These calculated values have been blurred a little, so none is exact

approximate HSE06 predicts that N on O's site next to Sc on Hf's site in HfO2 (Pca21) (remark: the host may rearrange around N_O–Sc_Hf(+4); N_O–Sc_Hf(+4) may not be converged; the host may rearrange around N_O(+5); N_O(+5) may not be converged) has a pair binding energy for (N(O)-Sc(Hf))^•••• formed from N(O)^••••• + Sc(Hf)′ (positive if bound) of 1.59 eV.